ML-r2SCAN predicts that monoclinic PtRhGe$_4$ [C2/c, #15] has a shear modulus of 41 GPa. ML-r2SCAN predicts that amorphous Sc60Ni31P9 (remark: a learned potential made the glass) has a density ρ of 4.4 g cm⁻³. ML-r2SCAN predicts that rhombohedral ScAgO$_2$ [R$\bar{3}$m, #166] has a lattice contribution to the thermal conductivity at 300 K (directional average, single isotope per element, r2SCAN + BTE) of 23 W m-1 K-1. ML-r2SCAN with HSE06 band edges predicts that GaN(10$\bar{1}$0) with an Y$_3$Si$_5$ overlayer (remark: this method failed a lab check) has an E$_c$ − E$_F$ at the interface of 0.7 eV. ML-r2SCAN predicts that a dilute solid solution of zinc in tetragonal Ga [I4/mmm, #139] has an enthalpy of solution from the pure element of 0.2 eV. ML-r2SCAN+rVV10 predicts that P6/mmm CoSn(10-10) on Fd-3m Si(111) (remark: this method failed a lab check) has a separation work of 2.8 J m⁻². ML-r2SCAN gives crystalline WZrC$_2$ in contact with a-HfO$_2$ (remark: a learned potential made the glass; this method failed a lab check) a WF_eff of 4.0 eV. ML-r2SCAN+rVV10 gives triclinic Zr$_5$H$_{11}$Cl$_2$O$_3$As [P$\bar{1}$, #2] a m$_e$* of 2.4 mₑ.